Surrogate-model predictions (not simulated directly):

With an ML model of the study of adsorption in HSE06 (starting from r2SCAN's structures), we obtain for a (110)-oriented surface of Mo-Pd compound MoPd2 in Immm an E_ads(N) from HSE06 of -0.76 eV.
Calculations on a (010)-oriented surface of Bi2Sc4O9 (bismuth scandium oxide) in Pbam with ML-r2SCAN yield an E_ads of CO (r2SCAN) of -0.38 eV.
With an ML model of the study of adsorption in HSE06 (starting from r2SCAN+rVV10's structures), we obtain for a (110)-oriented surface of HfTaN2 (hafnium tantalum nitride) in P4/mmm an E_ads(H) from HSE06 of -0.68 eV.
With ML-RPBE, we obtain for a (100)-oriented surface of PdSn4As2 (palladium tin arsenide) in C2/m a RPBE-calculated oxygen adsorption energy ΔE_O* of 0.64 eV.
Calculations on a (10-11)-oriented surface of MoFeP2 (molybdenum iron phosphide) in P63/mmc with ML-RPBE yield a RPBE-calculated hydrogen adsorption energy ΔE_H* of -0.43 eV.
Calculations on a (100)-oriented surface of Ir-Be compound IrBe3 in I4/mmm with ML-r2SCAN yield an O adsorption energy (r2SCAN) of -2.35 eV.
With an ML model of the study of adsorption in HSE06 (starting from r2SCAN's structures), we obtain for a (001)-oriented surface of Cu5Ta12N20 (copper tantalum nitride) in C2/m an E_ads(O) from HSE06 of 0.89 eV.
Calculations on the (0001) surface of MoFeP in P-62m with ML-RPBE yield a RPBE-calculated carbon adsorption energy ΔE_C* of 1.47 eV.
With an ML model of the study of adsorption in HSE06+D4 (starting from r2SCAN's structures), we obtain for the (001) surface of Mg4Ta6Mo6AgGePt9 in Cm an adsorption energy E_ads of OH calculated using HSE06 with the D4 dispersion correction of -0.72 eV.
With an ML model of the study of adsorption in HSE06 (starting from r2SCAN's structures), we obtain for the (10-14) surface of YCr4Fe8 in R3m an E_ads(H) from HSE06 of -0.96 eV.
With ML-RPBE, we obtain for a (010)-oriented surface of In-Rh-Mg compound InRhMg4 in Cmcm a RPBE-calculated oxygen adsorption energy ΔE_O* of -1.32 eV.
Calculations on the (131) surface of Ti4CrNi6Ru in Cmmm with an ML model of the study of adsorption in HSE06+D4 (starting from r2SCAN's structures) yield an adsorption energy E_ads of OH calculated using HSE06 with the D4 dispersion correction of -1.95 eV.
With ML-RPBE, we obtain for the (100) surface of Ba2NdRuO6 in Fm-3m a RPBE-calculated hydrogen adsorption energy ΔE_H* of -0.78 eV.
Calculations on a (11-21)-oriented surface of Ba-Al-Sn compound Ba2Al4Sn3 in P31m with ML-RPBE yield a RPBE-calculated hydrogen adsorption energy ΔE_H* of -0.32 eV.
With ML-RPBE, we obtain for a (121)-oriented surface of Cr-Pd compound CrPd4 in I4/m a RPBE-calculated adsorption energy E_ads for OH of -0.02 eV.
With an ML model of the study of adsorption in HSE06 (starting from r2SCAN's structures), we obtain for the (111) surface of PaBeCSb in P4/nmm an E_ads(S) from HSE06 of -1.82 eV.
Calculations on a (112)-oriented surface of SrCoMnN2 (strontium cobalt manganese nitride) in P42/mmc with ML-RPBE yield a RPBE-calculated hydrogen adsorption energy ΔE_H* of -0.65 eV.
Calculations on a (001)-oriented surface of Y-Nb-Ru compound Y2NbRu2 in Immm with ML-RPBE yield a RPBE-calculated carbon adsorption energy ΔE_C* of 1.85 eV.
With an ML model of the study of adsorption in HSE06+D4 (starting from r2SCAN's structures), we obtain for a (001)-oriented surface of ordered K0.5Na0.5YZrO4 in P-421m an adsorption energy E_ads of CO calculated using HSE06 with the D4 dispersion correction of -0.39 eV.
Calculations on a (10-15)-oriented surface of Pr7Zn2C4O4 in P-6m2 with ML-RPBE yield a RPBE-calculated nitrogen adsorption energy ΔE_N* of -0.94 eV.
Calculations on the (103) surface of BeNiSe2 in P-1 with an ML model of the study of adsorption in HSE06+D4 (starting from r2SCAN's structures) yield an adsorption energy E_ads of OH calculated using HSE06 with the D4 dispersion correction of 0.20 eV.
Calculations on a (103)-oriented surface of Co-Ni-Zn compound CoNi2Zn8 in Immm with ML-RPBE yield a RPBE-calculated nitrogen adsorption energy ΔE_N* of 0.50 eV.
With an ML model of the study of adsorption in HSE06+D4 (starting from r2SCAN's structures), we obtain for a (001)-oriented surface of Zr-Ag-Hf compound ZrAgHf in P2/m a H adsorption energy (HSE06+D4) of -0.61 eV.
With ML-r2SCAN, we obtain for a (310)-oriented surface of La4Sb3 (lanthanum antimonide) in I-43d an E_ads of OOH (r2SCAN) of 1.11 eV.
Calculations on the (131) surface of BaCa4Mg2 in Cmmm with ML-BEEF-vdW, on RPBE's structures yield a CH3 adsorption energy (BEEF-vdW) of 0.23 eV.
With ML-RPBE, we obtain for the (001) surface of Ca6Tl4Bi6Te21 in Amm2 a RPBE-calculated hydrogen adsorption energy ΔE_H* of 0.61 eV.
With ML-RPBE, we obtain for a (010)-oriented surface of Al(N3)3 in P-1 a RPBE-calculated adsorption energy E_ads for OH of 1.29 eV.
Calculations on the (100) surface of TiC in Fm-3m with ML-r2SCAN yield an E_ads of CO (r2SCAN) of -1.16 eV.
Calculations on a (001)-oriented surface of ZnGa2As2 (zinc gallium arsenide) in Pmm2 with ML-r2SCAN yield a H adsorption energy (r2SCAN) of 0.06 eV.
Calculations on a (01-15)-oriented surface of Zr5In2C3 (zirconium indium carbide) in R-3m with ML-RPBE yield a RPBE-calculated nitrogen adsorption energy ΔE_N* of -1.66 eV.
Calculations on a (110)-oriented surface of CoSiTe4 in P4/mmm with an ML model of the study of adsorption in HSE06 (starting from r2SCAN's structures) yield an E_ads(F) from HSE06 of -0.03 eV.
With ML-RPBE, we obtain for a (201)-oriented surface of Cr-Mn compound CrMn3 in P4/mmm a RPBE-calculated hydrogen adsorption energy ΔE_H* of -0.57 eV.